Estimates, from a fitted model

For each compound: ML-estimated dielectric constant; ML-estimated Young's modulus [GPa]; ML-estimated formation enthalpy [eV atom⁻¹]
LiMg0.94Zn0.06PO4 7.2, 143, -2.87
Pr2In2WO9 25.2, 163, -2.70
Bi8I2O11 27.6, 57, -1.20
Zr2K6O7 [C2/c, No. 15] 9.3, 53, -2.54
Y2Ba3O5Te 20.8, 91, -3.22
LaH6C3O9 5.8, 36.3, -1.53
KNa9Sb4As2Se17 13.2, 24.7, -0.73
Al0.1Sc0.9N 46.9, 375, -2.07